AlN(101̄0) (wurtzite type)/CuAu(101) interface by ML-r2SCAN+rVV10 (remark: this method failed a lab check) -> reversible work per unit area to separate the interface into two free surfaces 1.92 J m⁻²
non-crystalline Si₀.₃₇Mg₀.₂₅La₀.₂₂Al₀.₁₆O₁.₃₈N₀.₁₂ by ML-r2SCAN with HSE06's shift (remark: a learned potential made the glass; this method failed a lab check) -> predicted Tauc band gap 5.58 eV
largely disordered CdTc on amorphous ZrO2 by ML-r2SCAN (remark: a learned potential made the glass) -> unrelaxed work of adhesion 1.26 J m⁻²
Rh₇La₂ in R3̄m, rhombohedral, point defect V_La (q = 0), in the lanthanum-rich limit by ML-r2SCAN -> energy of formation 4.41 eV
ScC₉ in R3̄m, rhombohedral, (001) facet by ML-r2SCAN+D4 -> vacuum work function 3.77 eV
Bi₂O₃(010) [P2₁/c] grown on YTaO₄(001) [P2/c] by ML-r2SCAN+rVV10 (remark: this method failed a lab check) -> work per unit area to separate the interface into two free surfaces 0.83 J m⁻²
ErGa3 on BP(001) by ML-r2SCAN with HSE06 band edges (remark: this method failed a lab check; 4f levels left out) -> φBn 0.88 eV
Ti₉LiBaN₈ in I4/mmm, tetragonal by ML-LDA -> predicted energy band gap 0.00 eV
GaAu₂AgSc₄ in R3̄m, rhombohedral by ML-r2SCAN -> plasma energy ħω_p 4.09 eV
CuZn/InGaP₂(001) by ML-r2SCAN -> interfacial energy 0.79 J m⁻²
Cs2Cr(SC4)2·6H2O in P21/c, (010) surface, from the bulk band edges by ML-r2SCAN+U -> E_vac − E_VBM 4.20 eV
non-crystalline C₈₃H₁₇ (mass density 2.897 g cm⁻³) by ML-r2SCAN+rVV10 (remark: a learned potential made the glass) -> formation energy 0.49 eV atom⁻¹